Machine-learning estimates, not calculations

formula & system & theory & migration barrier [eV] \\
\hline
4H-SiC & diffusion of interstitial He, +2 charge state & estimated HSE06 & 2.16 \\
tetragonal ZrO2 & diffusion of interstitial Pd, +2 charge state & surrogate r2SCAN & 2.29 \\